Approximate values from a learned model for possibly hypothetical materials (not calculations):

[ML-r²SCAN + SOC] BaSnS₂ (Pmc2₁): valence-band spin splitting = 4.64 meV
[ML-r²SCAN + SOC] AgTeAsO6 (P-31c): valence-band spin splitting = 0.00 meV
[ML-r²SCAN + SOC] CoPO4 (Imma): valence-band spin splitting = 0.00 meV
[ML-r²SCAN + SOC] InAg2BiO4 (Amm2): valence-band spin splitting = 1.57 meV
[ML-r²SCAN + SOC] CsRuTeO6 (Imma): valence-band spin splitting = 0.00 meV
[ML-r²SCAN + SOC] Cs₃Nb₃O₆(BO₃)₂ (P-62m): valence-band spin splitting = 0.01 meV
[ML-r²SCAN + SOC] MgCaAg₂N₂ (P-3m1): valence-band spin splitting = 0.00 meV
[ML-r²SCAN + SOC] TiGa₂SiSn₂F₁₂ (Pnnm): valence-band spin splitting = 0.00 meV